# A fitted model's guesses for known or invented materials (not calculations)

According to ML-r²SCAN, Zn4Al6Se13 (I-43m) has a strongest infrared line's intensity of 2602 km/mol.

At the ML-r2SCAN+U and HSE06 level, In7IrTiO8 (F-43m) shows a strongest infrared line's intensity of 8507 km/mol.